## orthorhombic Zn$_{5}$Te$_{4}$S in Imm2
ML-DD-r2SCANH with spin-orbit coupling results
estimated band gap E$_{g}$: 2.06 eV

## monoclinic CsSnSbTe$_{3}$ in P2$_{1}$/m
ML-r2SCAN+rVV10, without spin-orbit coupling, over all directions results
average electron effective mass: 0.275 m_e

## Sr8Ca18CdO27 in R-3m, (10-14) surface
ML-r2SCAN results
valence band maximum below the vacuum level: 3.89 eV

## Li4CrW3O12 in P3221
ML-r2SCAN results
estimated band gap E$_{g}$: 0.04 eV

## Immm Na2PtO2(001) on P4/nmm LaCuOS(101)
ML-r2SCAN+rVV10 with HSE06 band edges results
valence band discontinuity ΔE$_{v}$ (positive if higher in Na$_{2}$PtO$_{2}$): -0.40 eV

## triclinic Ta$_{4}$VSb$_{11}$O$_{32}$ in P1, antimony on the tantalum site (Sb$_{Ta}$), in the growth that favours it most
ML-r2SCAN with HSE06 band edges results
remark: further charges may be stable
ΔH$_{f}$ (E$_{F}$ = E$_{VBM}$ + E$_{g}$/2): 0.37 eV

## monoclinic CsGdMgHgTe$_{4}$ in Pm
ML-HSE06 results
estimated band gap E$_{g}$: 1.66 eV

## La$_{2}$Sn$_{5}$/GaN(000$\bar{1}$) metal-semiconductor junction
ML-r2SCAN results
interfacial energy γ: 0.99 J/m²